MnLaCrO4 [I4mm, No. 107] by ML-r2SCAN+U and HSE06 -> largest electromechanical coupling k_t² 1.71 %
MgInAlSiS6 [P31] by ML-r2SCAN+rVV10 and r2SCAN -> largest electromechanical coupling k_t² 1.05 %
Ba4Zr3TiO12 [P1, No. 1] by ML-DFT (r2SCAN) -> largest electromechanical coupling k_t² 5.14 %
Sc2V3SnO3F11 [P21] by ML-DFT (r2SCAN) -> largest electromechanical coupling k_t² 1.04 %
CdBeCr4S8 [F-43m, No. 216] by ML-r2SCAN and HSE06 -> largest electromechanical coupling k_t² 0.08 %
YGa3(AlO3)4 [R32] by ML-DFT (r2SCAN) -> largest electromechanical coupling k_t² 0.92 %
Bi10Mo3O24 [C2] by ML-DFT (r2SCAN) -> largest electromechanical coupling k_t² 0.62 %
CsMnP2S7 [C2] by ML-r2SCAN and HSE06 -> largest electromechanical coupling k_t² 1.95 %
Si3Ag8GeSe12 [Amm2, No. 38] by ML-r2SCAN+rVV10 and r2SCAN -> largest electromechanical coupling k_t² 1.31 %
MgLaCrMoO6 [Pc, No. 7] by ML-r2SCAN+U and HSE06 -> largest electromechanical coupling k_t² 0.14 %
Sr11InSb9 [Iba2] by ML-r2SCAN+rVV10 and r2SCAN -> largest electromechanical coupling k_t² 0.93 %
HgP2 [P43212] by ML-DFT (r2SCAN) -> largest electromechanical coupling k_t² 0.07 %
CdZn26S27 [F-43m, No. 216] by ML-r2SCAN+rVV10 and r2SCAN -> largest electromechanical coupling k_t² 0.10 %
Cu3PSe2O2 [Pmn21] by ML-DFT (r2SCAN) -> largest electromechanical coupling k_t² 2.44 %
BeSiAs2 [I-42d, No. 122] by ML-r2SCAN+rVV10 and r2SCAN -> largest electromechanical coupling k_t² 0.25 %
Ba4Zn3H14 [P-62m] by ML-DFT (r2SCAN) -> largest electromechanical coupling k_t² 1.18 %
Ga2AlP3 [Cmc21, No. 36] by ML-r2SCAN+rVV10 and r2SCAN -> largest electromechanical coupling k_t² 0.12 %
FeGaTiO5 [Cmc21] by ML-r2SCAN+U and HSE06 -> largest electromechanical coupling k_t² 0.14 %
Na3MnH4 [Pmn21, No. 31] by ML-r2SCAN+U and HSE06 -> largest electromechanical coupling k_t² 3.29 %
ScTaIr2Sb2 [Pmn21, No. 31] by ML-DFT (r2SCAN) -> largest electromechanical coupling k_t² 0.34 %
BaLi2SiSeS3 [P1, No. 1] by ML-DFT (r2SCAN) -> largest electromechanical coupling k_t² 1.22 %
BeCd2S3 [Cc, No. 9] by ML-r2SCAN+rVV10 and r2SCAN -> largest electromechanical coupling k_t² 0.78 %
IrSi3As2 [P1, No. 1] by ML-DFT (r2SCAN) -> largest electromechanical coupling k_t² 0.19 %
AgMg2InTe4 [Cm, No. 8] by ML-DFT (r2SCAN) -> largest electromechanical coupling k_t² 0.77 %